Calculated results with some random noise added

We ran approximate HSE06 on one In atom in place of a host Hf atom and a single Nb atom replacing Hf side by side in monoclinic HfO2 and found that its binding energy (positive if they attract) (between neutral defects) is 3.3 eV.
When C on Si's site next to interstitial H in 4H-SiC (P63mc) is calculated with approximate HSE06, the charge-conserving binding energy for C_Si(0) + H_i(+1) → C_Si–H_i(+1) is 1.52 eV.